Machine-learning estimates, not calculations

We ran estimated r2SCAN+rVV10 on Hf(0001)/ζ-Fe2N-structured W2C(111) (remark: this method has passed no lab check, and failed one on pairs that react) and found that its interfacial work of separation is 4.46 J/m2.